Estimates for ideal, clean interfaces

According to ML-predicted r2SCAN+rVV10, WB(001) on top of V(111) has an interfacial work of separation of 4.87 J/m^2.
According to ML-predicted r2SCAN+rVV10, Fm-3m PbTe(100) on Pbcn BiVO4(010) has an interfacial work of separation of 0.38 J/m^2.
According to ML-predicted r2SCAN+rVV10, TmAu(111) on top of SrAg5(0001) has an interfacial work of separation of 2.14 J/m^2.
At the ML-predicted r2SCAN+rVV10 level, P4/mmm FeNi(001) on I41/a CaWO4(001) (remark: this method failed a lab check: work of separation) shows an interfacial work of separation of 1.63 J/m^2.
At the ML-predicted r2SCAN+rVV10 level, SrPd5(10-10) on top of RuAl(100) shows an interfacial work of separation of 4.23 J/m^2.
According to ML-predicted r2SCAN+rVV10, GaGeTe(0001) on top of TiO2(101) (I41/amd) has an interfacial work of separation of 0.32 J/m^2.
According to ML-predicted r2SCAN+rVV10, TiGa3(112) on top of HfB12(110) has an interfacial work of separation of 3.28 J/m^2.
According to ML-predicted r2SCAN+rVV10, Zn(0001) on an YB2(10−11) (aluminium diboride structure) substrate (remark: this method has passed no lab check, and failed one on pairs that react) has an interfacial work of separation of 2.06 J/m^2.
According to ML-predicted r2SCAN+rVV10, R-3 SbI3(10-11) on P21/c TaON(100) has an interfacial work of separation of 0.55 J/m^2.
According to ML-predicted r2SCAN+rVV10, Ni3C(11-23) on top of LaRh2(100) has an interfacial work of separation of 3.52 J/m^2.
At the ML-predicted r2SCAN+rVV10 level, ZrTe(10-11) on top of Hf5Te4(110) shows an interfacial work of separation of 1.56 J/m^2.
At the ML-predicted r2SCAN+rVV10 level, SiC(111)B (F-43m) on top of MgRh2O4(111) shows an interfacial work of separation of 3.02 J/m^2.
According to ML-predicted r2SCAN+rVV10, YB4(001) on top of Bi2Ru2O7(100) has an interfacial work of separation of 4.33 J/m^2.
According to ML-predicted r2SCAN+rVV10, Al(100) on top of CuPN2(101) (remark: this method failed a lab check: work of separation) has an interfacial work of separation of 2.74 J/m^2.
According to ML-predicted r2SCAN+rVV10, Sr(111) on a CaSnO3(001) (orthorhombic perovskite structure) substrate (remark: this method failed a lab check: a work of adhesion's change between two substrates) has an interfacial work of separation of 2.35 J/m^2.
At the ML-predicted r2SCAN+rVV10 level, LaP(100) on top of Mg3Sb2(10-11) shows an interfacial work of separation of 0.97 J/m^2.
At the ML-predicted r2SCAN+rVV10 level, Mg(0001) on a Si3N4(0001) (α-silicon nitride structure) substrate (remark: this method failed its lab check) shows an interfacial work of separation of 1.69 J/m^2.
At the ML-predicted r2SCAN+rVV10 level, Pt(100) on top of Nd2O2S(0001) (remark: this method failed a lab check: work of separation) shows an interfacial work of separation of 1.72 J/m^2.
According to ML-predicted r2SCAN+rVV10, Pb(111) on top of CdTe(111)B (remark: this method failed a lab check: work of separation) has an interfacial work of separation of 0.67 J/m^2.
According to ML-predicted r2SCAN+rVV10, LaRh2(111) on top of PdCu3(111) has an interfacial work of separation of 2.91 J/m^2.
According to ML-predicted r2SCAN+rVV10, Na(110) on a CoSi2(111) (fluorite structure) substrate (remark: this method has passed no lab check, and failed one on pairs that react) has an interfacial work of separation of 1.78 J/m^2.
According to ML-predicted r2SCAN+rVV10, WC(11-20) on top of Li2PdO2(011) (remark: this method failed a lab check: work of separation) has an interfacial work of separation of 1.33 J/m^2.
According to ML-predicted r2SCAN+rVV10, Rh2P(110) on top of LaS(100) has an interfacial work of separation of 2.06 J/m^2.
At the ML-predicted r2SCAN+rVV10 level, Zr2InN(0001) on top of ZrRh3(111) shows an interfacial work of separation of 4.9 J/m^2.
At the ML-predicted r2SCAN+rVV10 level, LaRu2(111) on top of cubic HfO2(111) (remark: this method failed a lab check: work of separation) shows an interfacial work of separation of 1.38 J/m^2.
At the ML-predicted r2SCAN+rVV10 level, HoRh(111) on top of MoSi2(101) shows an interfacial work of separation of 3.94 J/m^2.
At the ML-predicted r2SCAN+rVV10 level, Y3Ge4(001) on top of MoP(10-11) shows an interfacial work of separation of 2.5 J/m^2.
At the ML-predicted r2SCAN+rVV10 level, Ir(111) on top of SrCuAs(0001) (remark: this method failed a lab check: work of separation) shows an interfacial work of separation of 1.64 J/m^2.
According to ML-predicted r2SCAN+rVV10, Fm-3m TbTe(100) on Fm-3m SnF3(100) (remark: this method failed a lab check: work of separation) has an interfacial work of separation of 1.73 J/m^2.
At the ML-predicted r2SCAN+rVV10 level, Ta3S2(010) on top of ThTe(110) shows an interfacial work of separation of 1.29 J/m^2.
At the ML-predicted r2SCAN+rVV10 level, Sn(110) on top of Ba3P14(010) (remark: this method failed a lab check: work of separation) shows an interfacial work of separation of 0.58 J/m^2.
According to ML-predicted r2SCAN+rVV10, Ta2Si(112) on top of BaSe3(100) (remark: this method failed a lab check: work of separation) has an interfacial work of separation of 2.54 J/m^2.